Machine-learning estimates for known or invented materials (not first-principles results):

Calculations on NbGe2 on top of Ga2AsSb (110) with ML-r2SCAN meta-GGA yield an interface energy of 1.0 J/m².
Calculations on HfGe on top of ZnTe (001) with ML-r2SCAN meta-GGA yield an interface energy of 0.8 J/m².
Calculations on NbIr3 on top of SiGe (110) with ML-r2SCAN meta-GGA yield an interface energy of 0.5 J/m².
With ML-r2SCAN meta-GGA, we obtain for Hf on top of InAs (100) an interface energy of -0.7 J/m².
Calculations on ScSb on top of GaN (000-1) with ML-r2SCAN meta-GGA yield an interface energy of 0.3 J/m².
With ML-r2SCAN meta-GGA, we obtain for Pt3Sn on top of BAs (001) an interface energy of 0.4 J/m².
Calculations on ZrAs on CdTe(110) with ML-r2SCAN meta-GGA yield an interface energy of 0.6 J/m².
Calculations on CuAl on top of AlSb (110) with ML-r2SCAN meta-GGA yield an interface energy of 1.1 J/m².
With ML-r2SCAN meta-GGA, we obtain for TiRu on top of BAs (001) an interface energy of 1.3 J/m².
With ML-r2SCAN meta-GGA, we obtain for RuO2 on diamond(111) an interface energy of 2.4 J/m².
With ML-r2SCAN meta-GGA, we obtain for NbB on GaP(110) an interface energy of 1.3 J/m².
Calculations on HfRu on In2AsP(110) with ML-r2SCAN meta-GGA yield an interface energy of 0.7 J/m².